Crystal	Space group	System	Functional	Ionization potential [eV]
CdO	No. 119	(001) surface plane, from the bulk band edges	ML-r2SCAN+rVV10	5.56